{"compound": "Al0.3125In0.6875As/Al0.9375In0.0625P heterojunction (substrate: InP(001))", "method": "ML-HSE06 + spin-orbit coupling", "estimated energy gap of the second layer [eV]": 1.48}